Predictions of a model fitted to DFT for real and hypothetical materials (not simulated directly)

## non-crystalline SiLaON (35.4 at.% Si, 4.8 at.% La, 23.3 at.% O and 36.5 at.% N)
ML-r2SCAN+rVV10 results
remark: a learned potential made the glass
formation energy: -1.85 eV/atom

## non-crystalline Se-Ga-Ge (13 at.% Ga and 9 at.% Ge, balance Se)
ML-r2SCAN+rVV10 results
remark: a learned potential made the glass
formation energy: -0.20 eV/atom